Task: estimate the ML-r2SCAN result for the (010) surface of Mg15ZnBi2Rh2S18 [P21/c] (from the bulk band edges).
Answer: ionization potential 4.05 eV

Q: What does ML-HSE06 give for a Nb-on-Zr substitution in rhombohedral O6 Pb2 Ti1 Zr1 [R3m] (remark: further charges may be stable)?
A: The transition level above valence band (+1/0) is 3.27 eV.

Q: What does ML-r2SCAN+rVV10 give for amorphous Ti0.54Si0.36La0.1Ox (remark: a learned potential made the glass)?
A: The Young's modulus is 88 GPa.

Task: estimate the ML-r2SCAN+rVV10 with HSE06 band edges result for the Pt3Sn(111)/BaO(001) interface.
Answer: electron barrier 1.70 eV

Q: What does ML-r2SCAN+rVV10 give for monoclinic Cr1 Sb1 Se2(001) surface [P2_1/m]?
A: The ionization potential is 4.94 eV.

Task: estimate the ML-r2SCAN result for amorphous SiO2/HfO2 with an oxide layer of 75% Al and 25% Mo (remark: a learned potential made the glass; this method failed a lab check; the HfO2 is largely crystalline).
Answer: threshold shift 0.130 V

Task: estimate the ML-r2SCAN result for Zr6Mo5Ge [Immm].
Answer: bulk modulus 158 GPa

Task: estimate the ML-r2SCAN with HSE06 band edges result for a Ca antisite on the Ra site in triclinic Ca2 O9 Ra1 Si3 [P-1] (optimal growth conditions for forming the defect) (remark: further charges may be stable).
Answer: formation energy with Fermi level in mid gap 0.37 eV